Estimates, from a fitted model

# ML-estimated energy gap [electronvolts]; ML-estimated Young's modulus [GPa]; ML-estimated static dielectric constant; ML-estimated enthalpy of formation from the elements [eV/at.]
Cd0.89Zn0.11O | 2.59 124 18.4 -1.37
SiPtO₄ | 2.37 184 7.1 -1.76
HoRb₇Gd₆P₆S₂₉ | 3.24 35.0 10.7 -1.47
RbCr₆Cl₆ (Pa3̄, No. 205) | 1.51 31.3 8.4 -1.01
SrZnSe₀.₀₈S₀.₉₂O | 3.28 87 10.2 -2.11
O4H19Rb19Cd7N4Se19 | 2.28 23.4 8.0 -0.83
Gd₀.₇₅Sc₁.₂₅Se₃ | 1.18 82 21.3 -1.97
CaCuSbS₃ | 1.71 59 20.4 -0.99